compound, space group, system, theory, work function [eV]
orthorhombic Rh2IrMg3, #65, (110) surface plane, ML-r2SCAN, 3.97